Surrogate-model predictions

{"formula": "AlN", "sg": "P63mc", "case": "Ar migration by the interstitial mechanism, wurtzite, charge 0", "xc": "ML-HSE06", "migration barrier [eV]": 0.89}